Estimates, from a fitted model

Columns: ML-estimated indentation hardness [GPa]; ML-estimated bulk modulus [GPa]; ML-estimated atomic volume [Å³ per atom]
Ti0.47W0.53C: 29 335 10.15
Ti0.9Ta0.1C: 30 251 10.54
Sn2SiMo5: 7.5 204 16.20
VBMo: 18 276 11.19
V5Te8: 2.5 48.4 23.2
YbSn3Pd: 2.7 71 23.8
Tl3SbTe3: 0.67 18.1 33.4
Ba4CN4: 2.6 43.4 22.0